Estimates, from a fitted model

For each compound: ML-estimated energy gap [eV]; ML-estimated Young's modulus [gigapascals]; ML-estimated melting temperature [K]; ML-estimated formation enthalpy [eV/atom]; ML-estimated mean atomic volume [Å³ per atom]
LiV3Cd3O11 | 3.04, 88, 1228, -2.10, 13.03
BaSnS3 | 1.69, 68, 1295, -1.36, 24.7
AlTlSe0.4S1.6 (I4/mcm) | 2.44, 41.3, 1155, -0.98, 24.6
Rb6HgS4 | 2.43, 23.1, 1006, -1.15, 33.9
Ba0.99Ca0.01SiO3 (P212121) | 6.51, 84, 1828, -3.37, 15.86
EuYAgS3 | 2.06, 76, 1543, -1.87, 22.9
NaTi2N3 (Cmc21) | 1.58, 168, 1725, -1.37, 12.21
Cd0.41Be0.59Se | 3.15, 78, 1435, -0.80, 20.9